According to ML-DFT-r2SCAN, Ca4PtAg [P4/mmm] has a G-modulus of 16 GPa.
At the ML-DFT-r2SCAN level, a crystalline Al3Ag/amorphous HfO2 stack (remark: a learned potential made the glass) shows an unrelaxed interfacial separation energy per unit area of 2.0 J/m^2.
At the ML-DFT-r2SCAN level, a neutral carbon vacancy (V_{C}) in HfTi2C3 [Immm] (in the carbon-rich limit) shows an E_f of 0.6 eV.
At the ML-r2SCAN+rVV10 with HSE06 band edges level, P-3m1 ZrTe2(0001) on a R-3m B6P(0001) substrate (remark: this method failed a lab check) shows an n-SBH of 0.7 eV.
According to ML-DFT-r2SCAN, NaLiGe4S9 [Pca2_1] has an effective mass of holes of 4 m0.
At the ML model of a dielectric-dependent hybrid + SOC level, LaScO3/PbSn0.5Ti0.5O3 grown on LaScO3(001) (remark: this method failed a lab check) shows a valence band offset Ev(LaScO3) − Ev(PbSn0.5Ti0.5O3) of -0.9 eV.
At the ML-DFT-r2SCAN level, FrPd2F5 [Imma] (remark: without LO-TO splitting) shows a highest optical phonon frequency at Γ of 522 1/cm.
According to ML-DFT-r2SCAN, Hf2Cd(N3)4 [Pca2_1] has an effective mass of holes of 4 m0.
According to ML-r2SCAN with HSE06 band edges, the MoRh3/AlN(0001) contact (remark: this method failed a lab check) has an n-SBH of 3.3 eV.
According to ML-DFT-r2SCAN, W4InC3 [P63/mmc] has an intrinsic resistivity at 300 K of 47 micro-ohm cm.
At the ML-DFT-HSE06 level, amorphous As64Sr36 oxide (remark: a learned potential made the glass) shows a predicted electronic band gap taking tail states into account of 4.5 eV.
According to ML-DFT-r2SCAN, Ba5Ca3Hf8Ga2N18 [P1] has a G-modulus of 64 GPa.
According to ML-r2SCAN+rVV10 with HSE06 band edges, Co(0001) on top of Li2O(111) has an n-SBH of 5.2 eV.
At the ML-DFT-r2SCAN level, MgNiRhCu [F-43m] shows a compression modulus of 152 GPa.
According to ML-r2SCAN+rVV10 with HSE06 band edges, P2_13 FeSi(110)/Fm-3m CaS(100) has a valence band offset Ev(FeSi) − Ev(CaS) of 1.4 eV.
According to ML-r2SCAN with HSE06 band edges, the CoSn2/O-terminated diamond(001) contact (remark: this method failed a lab check) has an n-SBH of 3.2 eV.